Machine-learning estimates, not calculations

Mo2N(101) on a cubic CdSe(100) substrate | surrogate r2SCAN+rVV10 (remark: this method failed a lab check: work of separation) | work of separation: 2.1 J/m²
CoPt(001) on a Ta2C(0001) substrate | surrogate r2SCAN+rVV10 | work of separation: 6.09 J/m²
RuO2(100) on a CdTe(100) substrate | surrogate r2SCAN+rVV10 (remark: this method failed a lab check: work of separation) | work of separation: 0.76 J/m²
VSi2(11−21) covered by Ir(001) | surrogate r2SCAN+rVV10 (remark: this method has passed no lab check, and failed one on pairs that react) | work of separation: 5.13 J/m²
V3S(101) on a ZrNi3(10-11) substrate | surrogate r2SCAN+rVV10 | work of separation: 4.18 J/m²
Pm-3m CoGa(111) on Fd-3m ZrW2(111) | surrogate r2SCAN+rVV10 | work of separation: 5.24 J/m²
MgSb2O6(001) on a BaGeF6(01-12) substrate | surrogate r2SCAN+rVV10 | work of separation: 1.06 J/m²
TaB2(10-12) on a CdSnAs2(100) substrate | surrogate r2SCAN+rVV10 (remark: this method failed a lab check: work of separation) | work of separation: 2.05 J/m²
V5Si3(100) on a HfH2(112) substrate | surrogate r2SCAN+rVV10 | work of separation: 3.26 J/m²
MoP(0001) on an InGaSb2(100) [zincblende (110)] substrate | surrogate r2SCAN+rVV10 (remark: this method failed a lab check: work of separation) | work of separation: 2.75 J/m²
YRh2(111) on a Ba5Sb4(201) substrate | surrogate r2SCAN+rVV10 (remark: this method failed a lab check: work of separation) | work of separation: 1.73 J/m²
Cmcm YGe3(010) on I41/a SrWO4(101) | surrogate r2SCAN+rVV10 (remark: this method failed a lab check: work of separation) | work of separation: 0.95 J/m²
Fm-3m ScAs(100) on Pm-3m BaNbO3(100) | surrogate r2SCAN+rVV10 | work of separation: 1.18 J/m²
hexagonal NbN(10-10) on a BaSnF6(11-20) substrate | surrogate r2SCAN+rVV10 (remark: this method failed a lab check: work of separation) | work of separation: 0.51 J/m²
PdTe(10-10) on a Bi2O2Te(103) substrate | surrogate r2SCAN+rVV10 (remark: this method failed a lab check: work of separation) | work of separation: 0.41 J/m²
BiOBr(001) on a MgAl2O4(100) substrate | surrogate r2SCAN+rVV10 | work of separation: 0.74 J/m²
P-4m2 InGaAs2(100) [zincblende (110)] on P3121 BaZnO2(01-12) | surrogate r2SCAN+rVV10 | work of separation: 1.06 J/m²
Co2FeAl(100) on a SrNbO3(010) substrate | surrogate r2SCAN+rVV10 | work of separation: 4.1 J/m²
TbZn(111) on a PdAs2(111) substrate | surrogate r2SCAN+rVV10 | work of separation: 3.54 J/m²
TiSe2(0001) on a MgCl2(0001) substrate | surrogate r2SCAN+rVV10 (remark: this method failed a lab check: work of separation) | work of separation: 0.23 J/m²
YbSi2(11-21) on a Ti5Se4(100) substrate | surrogate r2SCAN+rVV10 | work of separation: 1.26 J/m²
I41md TaP(001) on I4/mcm Hf2Si(101) | surrogate r2SCAN+rVV10 | work of separation: 4.68 J/m²
P63/mmc Ti3SiC2(0001) on P63/mmc Dy(10-11) | surrogate r2SCAN+rVV10 | work of separation: 3.52 J/m²
ScAl3(110) on a PbTe(110) substrate | surrogate r2SCAN+rVV10 (remark: this method failed a lab check: work of separation) | work of separation: 1.06 J/m²
Pm-3m ScPt3(100) on P4/nmm SrTiN2(001) | surrogate r2SCAN+rVV10 (remark: this method failed a lab check: work of separation) | work of separation: 2.13 J/m²
TiAl-terminated Ti3AlC(111) covered by Cd(0001) | surrogate r2SCAN+rVV10 (remark: this method has passed no lab check, and failed one on pairs that react) | work of separation: 2.16 J/m²
PrMg2(100) on a TaC(100) substrate | surrogate r2SCAN+rVV10 | work of separation: 2.31 J/m²
TaVO5(100) on a SrMg2As2(10-11) substrate | surrogate r2SCAN+rVV10 | work of separation: 0.61 J/m²
Cu(110) on an Y2Ge2O7(100) substrate | surrogate r2SCAN+rVV10 (remark: this method failed a lab check: work of separation) | work of separation: 1.05 J/m²
MgCu2(100) on a polar orthorhombic ZrO2(100) substrate | surrogate r2SCAN+rVV10 (remark: this method failed a lab check: work of separation) | work of separation: 1.52 J/m²
P4/mmm CoPt(100) on P6/mmm NbAu2(11-20) | surrogate r2SCAN+rVV10 | work of separation: 4.29 J/m²
P63/mmc Ti(10-11) on R-3m HgIn(10-14) | surrogate r2SCAN+rVV10 | work of separation: 2.67 J/m²